These calculated values have been blurred a little, so none is exact.

The approximate r2SCAN+rVV10 with HSE06 band edges hole barrier from AgScSe2 into GeS2 for AgScSe2(10-10) (P-3m1) on top of GeS2(001) (P2_1/c) is 1.81 eV.
With approximate r2SCAN+rVV10 with HSE06 band edges, the hole barrier from YSF into ZnSe for P63/mmc YSF(10-10) on F-43m ZnSe(110) is about -0.8 eV.
Going by approximate r2SCAN+rVV10 with HSE06 band edges, the hole barrier from MgAl2O4 into NaCl for MgAl2O4(100) (Fd-3m) on top of NaCl(100) (Fm-3m) should be -0.24 eV.
The approximate r2SCAN+rVV10 with HSE06 band edges hole barrier from Sc2O3 into NaCl for Sc2O3(110) (Ia-3) on top of NaCl(100) (Fm-3m) is 0.41 eV.
Going by approximate r2SCAN+rVV10 with HSE06 band edges, the hole barrier from Si2N2O into Ag2GeO3 for Si2N2O(110) (Cmc2_1) on top of Ag2GeO3(010) (P2_12_12_1) should be -1.17 eV.
The predicted hole barrier from Rb2Se into FeSe2 for Rb2Se(111) (Fm-3m) on top of FeSe2(001) (Pnnm), using approximate r2SCAN+rVV10 with HSE06 band edges, is about -0.71 eV.
The hole barrier from GaAs into Pb2ZrTiO6 that approximate r2SCAN+rVV10 with HSE06 band edges assigns to GaAs(100) (F-43m) on top of Pb2ZrTiO6(110) (I4mm) [perovskite (100)] is 1.70 eV.
The hole barrier from BiVO4 into Bi2Te2S obtained with approximate r2SCAN+rVV10 with HSE06 band edges for BiVO4(010) (C2/c) on top of Bi2Te2S(0001) (R-3m) is -1.9 eV.
For BaMgF4(010) (Cmc2_1) on top of BaHfN2(001) (P4/nmm), we find the approximate r2SCAN+rVV10 with HSE06 band edges hole barrier from BaMgF4 into BaHfN2 to be -6.5 eV.
In the approximate r2SCAN+rVV10 with HSE06 band edges description of Al2O3(100) (C2/m) on top of DyCl3(001) (Cmcm) (remark: 4f levels left out), the hole barrier from Al2O3 into DyCl3 is 1.28 eV.
The value we adopt for the approximate r2SCAN+rVV10 with HSE06 band edges hole barrier from BaTiO3 into Mg2GeO4 of BaTiO3(010) (Amm2) on top of Mg2GeO4(110) (Fd-3m) is 0.06 eV.
In this work, the hole barrier from Al2O3 into BeTe for Al2O3(100) (C2/m) on top of BeTe(110) (F-43m) at the approximate r2SCAN+rVV10 with HSE06 band edges level is -3.8 eV.
The entry for LiTaO3(11-20) (R3c) on top of LaAlO3(110) (Pm-3m) records the approximate r2SCAN+rVV10 with HSE06 band edges hole barrier from LiTaO3 into LaAlO3 as -0.55 eV.
Going by approximate r2SCAN+rVV10 with HSE06 band edges, the hole barrier from GaP into BiVO4 for GaP(110) (F-43m) on top of BiVO4(010) (Pbcn) should be 2.64 eV.
Evaluating the hole barrier from AlP into Gd3BiO3 for F-43m AlP(100) on C2/m Gd3BiO3(100) (remark: 4f levels left out) with approximate r2SCAN+rVV10 with HSE06 band edges gives -2.12 eV.
The approximate r2SCAN+rVV10 with HSE06 band edges hole barrier from SrMg2Sb2 into BaGeO3 for SrMg2Sb2(10-11) (P-3m1) on top of BaGeO3(001) (P2_12_12_1) is 4.12 eV.
In the approximate r2SCAN+rVV10 with HSE06 band edges description of Pnma SrZrO3(010) on Fm-3m SrS(100), the hole barrier from SrZrO3 into SrS is about -1.9 eV.
Result for K2Se3(010) (Cmc2_1) on top of SnO(001) (P4/nmm), approximate r2SCAN+rVV10 with HSE06 band edges level, hole barrier from K2Se3 into SnO: about -0.5 eV.
